Estimated by a model fitted to DFT

surrogate r2SCAN+rVV10 predicts that lanthanum(111) deposited on tantalum carbide (001) (remark: this method has passed no lab check, and failed one on pairs that react) has a work of separation of 2.5 J/m².
surrogate r2SCAN+rVV10 gives the cubic iron(II,III) oxide (100)/B2 VTc(100) interface a work of separation of 4.4 J/m².
surrogate r2SCAN+rVV10 gives the C15 NdMg2(111)/hexagonal holmium(10-11) interface a work of separation of 2.2 J/m².
surrogate r2SCAN+rVV10 gives the tetragonal cobalt distannide (101)/Heusler Co2FeGa(100) interface a work of separation of 2.7 J/m².
surrogate r2SCAN+rVV10 gives the bcc sodium(110)/hafnium oxide (011) (Pbca) interface (remark: this method failed a lab check: work of separation) a work of separation of 1.1 J/m².
surrogate r2SCAN+rVV10 gives the orthorhombic platinum digermanide (101)/orthorhombic V6Si5(110) interface a work of separation of 2.7 J/m².
surrogate r2SCAN+rVV10 predicts that the monoclinic tantalum diantimonide (001)/cubic ceria(111) interface (remark: this method failed a lab check: work of separation) has a work of separation of 2.6 J/m².
surrogate r2SCAN+rVV10 predicts that the hexagonal palladium monotelluride (10-10)/α2-Ti3Al(20-21) interface has a work of separation of 2.8 J/m².
surrogate r2SCAN+rVV10 predicts that the bcc lithium(110)/β-Ta2N(0001) interface has a work of separation of 2.9 J/m².
surrogate r2SCAN+rVV10 predicts that I4/mcm W2B(001) on Fdd2 Y3Ge5(011) has a work of separation of 4.2 J/m².
surrogate r2SCAN+rVV10 gives the bcc cesium(100)/hexagonal ZrNi3(0001) interface a work of separation of 1.1 J/m².
surrogate r2SCAN+rVV10 gives the orthorhombic chromium monoboride (010)/cubic lithium sulfide (111) interface (remark: this method failed a lab check: work of separation) a work of separation of 1 J/m².